Estimates from a network trained on simulations for real and hypothetical materials.

Calculations on the (1 0 3) Sn2Mn3O7 surface (space group #139) (from the bulk band edges) with ML-DFT-HSE06 yield an ionization energy of 5.5 eV.
Calculations on the (0 1 -1) Cr3GaS5 surface (space group #1) (from the bulk band edges) with ML-r2SCAN+rVV10 yield an ionization energy of 5.5 eV.
Calculations on the (1 3 0) AuCr2KS4 surface (space group #36) (from the bulk band edges) with ML-DFT-HSE06 yield an ionization energy of 5.3 eV.
Calculations on the (0 0 1) NiSb2F12 surface (space group #2) (from the bulk band edges) with ML-r2SCAN+rVV10 yield an ionization energy of 10.6 eV.
With ML-DFT-HSE06, we obtain for the (2 1 1) BaPO3F surface (space group #218) (from the bulk band edges) an ionization energy of 8.2 eV.
Calculations on the (1 0 1) Ga2(HPO3)3·4H2O surface (space group #4) (from the bulk band edges) with ML-DFT-HSE06 yield an ionization energy of 8.7 eV.
Calculations on the (1 0 1) Cu8MnBa7O16 surface (space group #123) (from the bulk band edges) with ML-DFT-r2SCAN yield an ionization energy of 3.4 eV.
With ML-DFT-HSE06, we obtain for the (100) surface of Cu3AlGeS5 (space group P21) (from the bulk band edges) an ionization energy of 5.8 eV.
With ML-DFT-HSE06, we obtain for the (0001) RhFeF6 surface (space group #148) (from the bulk band edges) an ionization energy of 9.9 eV.
With ML-DFT-r2SCAN, we obtain for the (010) surface of Cs2Rb6Ca5TeAu12S14 (space group Cm) (from the bulk band edges) an ionization energy of 4.4 eV.
Calculations on the (010) surface of GaV2O6 (space group Cm) (from the bulk band edges) with ML-DFT-r2SCAN yield an ionization energy of 5.9 eV.
With ML-DFT-HSE06, we obtain for the (01-15) NiHo2B4O10 surface (space group #146) (from the bulk band edges) (remark: 4f levels left out) an ionization energy of 7.8 eV.